crystal; theory; remark; electron injection barrier [eV]
ZrW2 on top of GaN(0001); ML-r²SCAN with HSE06 band edges; this method failed a lab check; 0.72
Ni2Si on top of AlGaN2(0001); ML-r²SCAN with HSE06 band edges; this method failed a lab check; 1.95
RhPb2 on top of InGaP2(001); ML-r²SCAN with HSE06 band edges; this method failed a lab check; 0.97
Zr3Ir on top of β-Ga2O3(001); ML-r²SCAN with HSE06 band edges; this method failed a lab check; -0.07
YPt2 on top of Si(111); ML-r²SCAN with HSE06 band edges; this method failed a lab check; 0.58
Ta5Si3 on top of AlN(000-1); ML-r²SCAN with HSE06 band edges; this method failed a lab check; 2.42
LaCu2 on top of GaN(000-1); ML-r²SCAN with HSE06 band edges; this method failed a lab check; 1.05
NiGe on top of O-terminated diamond(001); ML-r²SCAN with HSE06 band edges; this method failed a lab check; 3.32
Ti3Rh5 on top of CdS(0001); ML-r²SCAN with HSE06 band edges; this method failed a lab check; -0.07
WRh3 on top of GaN(0001); ML-r²SCAN with HSE06 band edges; this method failed a lab check; 1.64
Mg on diamond(111); ML-r²SCAN with HSE06 band edges; this method failed a lab check; 4.26
FeB4 on top of ZnO(0001); ML-r²SCAN with HSE06 band edges; this method failed a lab check; -0.60